Predictions of a model fitted to DFT for possibly hypothetical materials (not calculations):

crystal  method  remark  ideal work of separation [J/m²]
TlI(010) [Cmcm] on SiO2(001) [I-42d]  ML-r2SCAN+rVV10  this method failed a lab check  0.96
C2/m AlWO4(20-1) on Fm-3m SrS(100)  ML-r2SCAN+rVV10  this method failed a lab check  0.52
Fm-3m Ir2P(110) on R-3c Al2O3(0001)  ML-r2SCAN+rVV10  this method failed a lab check  1.29
La2BiO2(101) [I4/mmm] on Nb2O5(100) [C2/c]  ML-r2SCAN+rVV10  this method failed a lab check  1.39